Estimates, from a fitted model

For each compound: ML-estimated Debye temperature [kelvins]; ML-estimated volume per atom [Å³ per atom]; ML-estimated Knoop hardness [GPa]
PrOs1.85Si1.15C is 324 15.79 9
Ce2Se0.75S2.25 is 267 25.3 3.1
SrNiS2 is 333 20.1 2.6
ReSiGe is 471 13.97 10
Ca0.8Sr0.2Pd3P is 239 16.99 4.6
LiFeSe2 is 218 21.6 1.1
La0.95Li0.05Au0.97As2 is 237 22.0 2.9
LaRhAl4Ge2 is 372 19.03 5.6
La3(B3Fe4)2 is 426 12.99 12
Zr4Ir2S is 232 18.60 7.9
Fe3Hg4In3Y3Yb2 is 208 21.9 3.2
Fe1.78Rh0.22 is 408 12.38 3.4
HgSb2S4 is 160 24.6 0.75
WP1.98As0.02 is 552 14.61 13
Y2Re2Si2C is 336 17.04 9
La3Ni2B1.6Mn0.4N2.9 is 326 14.65 8
TiNbCN3 is 662 9.96 17
Al0.8Si0.2 is 421 16.73 3.1
Sr8Ga11.3Si10Ge24.7 is 290 21.6 4.7
PrGa2Si2 is 330 20.6 4.9
SmPbAu is 208 25.6 3.0
Zr2Ni2AlSb is 392 17.95 7.4
YSnYb [#186] is 238 28.2 2.8
TiP2Pd [#194] is 403 14.74 6.7
Ba2Na3CuO6 [#12] is 324 14.98 4.3
Sm2Ti2Ta2O3 is 340 15.26 7.8
TaSiAg is 339 15.83 7.4
IrIn2 is 242 20.0 4.3
AgSe2 is 186 22.7 1.2
LaPtAs2 is 255 21.4 4.2
Hf7B8Fe3 is 487 11.97 22
DyMnB4 is 751 9.69 22